Compound; Space group; Functional; Plasmonic quality −ε1/ε2 at 633 nm
K3Mg2ZrGa6Pt14; Pmmm; ML-DFT-r2SCAN; 0.14
CrTi₂As₂; P6₃mc; ML-DFT-r2SCAN; 0.02